Surrogate-model predictions

α-Al2O3, Sn_Al substitutional defect and a single F interstitial side by side by estimated HSE06 -> Fermi-level-dependent binding energy at mid-gap 0.79 eV
4H-SiC, La on C's site next to Se on Si's site by ML-estimated HSE06 (remark: shallow levels aren't counted) -> ε(0/-1) referenced to the valence band edge 2.62 eV